ML-r2SCAN gives LaNiRuB₂ (I-4m2, #119) an estimated band gap of 0.00 eV.